Estimated by a model fitted to DFT

Task: estimate the ML-estimated r2SCAN result for palladium migration by the interstitial mechanism in Al2O3 (R-3c) (corundum, charge +3).
Answer: migration barrier 3.21 eV